- CsNiPb4 in I4/mcm, #140: ML-OFR2 formation energy per atom -0.06 eV atom⁻¹
- Ir in Fm-3m, #225, Mn at infinite dilution: ML-DFT (r2SCAN) heat of solution ΔH_sol from the pure element -0.92 eV
- Zr2VO6 in Pmmm: ML-r2SCAN+U and HSE06 static ε_r 79
- a-SnPSe (atomic ratio Sn:P:Se = 4:17:79): ML-r2SCAN+rVV10 (remark: a learned potential made the glass) mass density (ρ) 4.06 g/cm3